| formula | functional | remark | cation coordination number (mean) |
|---|---|---|---|
| a-Ti0.36Ga0.29W0.18In0.17O1.95 | ML-r²SCAN+rVV10 | a learned potential made the glass | 5.19 |